Output of a DFT surrogate for real and hypothetical materials

a-SiO₂/a-HfO₂ interface with TeO_x interlayer by ML-r²SCAN (remark: a learned potential made the glass; this method failed a lab check; the HfO2 is largely crystalline) → threshold voltage shift ΔVth -0.913 V
Ga(010)/fluorite-type CaF₂(110) interface by ML-r2SCAN+rVV10 (remark: this method failed a lab check) → interfacial work of separation 0.37 J m⁻²
La₂Au₃Ge (space group Fmmm) by ML-r²SCAN → predicted band gap 0.00 eV
CaPdF₆(11-20) (R-3) on InF₃(11-20) (R-3c), lattice match 2 by ML-r2SCAN+rVV10 (remark: this method failed a lab check) → interfacial work of separation 1.08 J m⁻²
Tb3Mn2Si3Ni (space group P-3c1) by ML-r²SCAN (remark: 4f levels left out) → predicted band gap 0.00 eV
ScCrSiC (space group P-3m1) by ML-r²SCAN → enthalpy of formation -0.43 eV per atom
1L HfS₂ supported on Y(0001) by ML-r2SCAN+rVV10 with HSE06 band edges (remark: this method failed a lab check) → n-type Schottky barrier height 0.32 eV
HfTi₂B₆ (space group R-3m), (10-14)-oriented surface by ML-r²SCAN → γ_surf 3.36 J m⁻²